Estimated by a model fitted to DFT

Within surrogate r2SCAN+rVV10, P63/mcm Y5Si3(0001) on P6/mmm ZrB2(0001) is found to have a work of separation of 3.66 J/m².
Within surrogate r2SCAN+rVV10, cubic ScB$_{12}$(110) grown on trigonal Ta$_2$C(0001) is found to have a work of separation of 5.15 J/m².
Within surrogate r2SCAN+rVV10, tetragonal CoPt(101) grown on α-GaF$_3$(01$\bar{1}$2) (remark: this method failed a lab check: work of separation) is found to have a work of separation of 0.52 J/m².
Within surrogate r2SCAN+rVV10, rhombohedral Ni$_3$Se$_2$(10$\bar{1}$1) grown on cubic CsCl(110) (remark: this method failed a lab check: work of separation) is found to have a work of separation of 0.37 J/m².
Within surrogate r2SCAN+rVV10, hexagonal WN(10$\bar{1}$0) grown on Cu3Au-type NbIr$_3$(110) is found to have a work of separation of 3.17 J/m².
CrSi2-type TaGe$_2$(10$\bar{1}$0) grown on orthorhombic Ca$_2$SnO$_4$(101) was studied in surrogate r2SCAN+rVV10 (remark: this method failed a lab check: work of separation), where its work of separation equals 2.1 J/m².
Pnnm NiSb2(010) on F-43m InAs(110) was studied in surrogate r2SCAN+rVV10 (remark: this method failed a lab check: work of separation), where its work of separation equals 0.74 J/m².
Within surrogate r2SCAN+rVV10, P4132 Mo3Al2C(110) on R-3m Pt3Te4(0001) is found to have a work of separation of 1.59 J/m².
Within surrogate r2SCAN+rVV10, face-centered cubic Al(110) grown on cubic LaPb$_3$(100) is found to have a work of separation of 1.5 J/m².
Within surrogate r2SCAN+rVV10, Re(0001) on MnP-type NiSi(011) (remark: this method has passed no lab check, and failed one on pairs that react) is found to have a work of separation of 4.07 J/m².
orthorhombic BaAg$_2$(011) grown on CsCl-type TiRe(100) was studied in surrogate r2SCAN+rVV10, where its work of separation equals 2.43 J/m².
Pm-3m NiAl(110) on Pnma CaZrO3(100) was studied in surrogate r2SCAN+rVV10 (remark: this method failed a lab check: work of separation), where its work of separation equals 1.39 J/m².
P-3m1 TiSe2(0001) on Fm-3m PbSe(110) was studied in surrogate r2SCAN+rVV10 (remark: this method failed a lab check: work of separation), where its work of separation equals 0.43 J/m².
Within surrogate r2SCAN+rVV10, orthorhombic SrCaSn(100) grown on orthorhombic AlGaN$_2$(010) [wurtzite (10-10)] is found to have a work of separation of 1.61 J/m².
Within surrogate r2SCAN+rVV10, Cd(0001) on MgB2(10−11) (aluminium diboride structure) (remark: this method has passed no lab check, and failed one on pairs that react) is found to have a work of separation of 1.22 J/m².
Within surrogate r2SCAN+rVV10, B2 TbZn(111) grown on hexagonal BaAgSb(0001) (remark: this method failed a lab check: work of separation) is found to have a work of separation of 1.37 J/m².